## KLi3O2 in Cmcm
ML-r2SCAN results
mean sound speed: 4.09 km/s

## RuNb3Se6 in P6322
ML-r2SCAN results
interband ε2 (1 eV): 12.8

## BaNi2S4 in P21/m, at 300 K
ML-r2SCAN results
lattice thermal diffusivity: 2.54 mm²/s

## Al2SbAs in I-42d
ML-r²SCAN+rVV10 and r²SCAN results
largest shear thickness coupling k2: 0.2 %

## Na3TlCl6 in P31c
ML-r²SCAN+rVV10 results
density: 3.17 g/cm³

## Rb2Gd2TeS3 in P3m1
ML-r²SCAN and r²SCAN+rVV10 results
birefringence: 0.279

## SbO(AsO4) in C2/c
ML-r²SCAN + SOC results
valence spin splitting: 0.00 meV

## MgBeO2 in I-42d
ML-r2SCAN results
strongest infrared line's intensity: 849 km/mol